These notes report only estimates from a machine-learned model of what the named methods would give, not calculations or measurements. Some random noise has been added.

The value we adopt for the ML-estimated r2SCAN interfacial segregation energy of a single Fe interstitial at the YGe/Si(110) interface (remark: an idealized interface) is -3.4 eV.
For substitutional S on the Si site at the junction of V and SiGe(110) (remark: an idealized interface), the bulk-to-interface segregation energy expected from ML-estimated r2SCAN is -3.3 eV.
If you need the best-site segregation energy for one Li atom in an interstitial position at the boundary between Si(001) and a film of Sn (remark: an idealized interface), ML-estimated r2SCAN gives -0.9 eV.
Note on an extra N atom between lattice sites at the buried interface of Cu-covered Si(110) (remark: an idealized interface): best-site segregation energy with ML-estimated r2SCAN is -1.5 eV.
The interfacial segregation energy obtained with ML-estimated r2SCAN for the NiGe/Ge(111) heterointerface hosting the Bi-on-Ge substitution (remark: an idealized interface) is about -0.9 eV.
Based on ML-estimated r2SCAN, the dopant segregation energy (positive if the dopant prefers the semiconductor interior to every interface site) for the Zn interstitial at the interface of SiGe(001) with an overlayer of amorphous Si0.6Ca0.4O1.16N0.29 (remark: an idealized interface; a learned potential made the glass) is estimated at -1.9 eV.
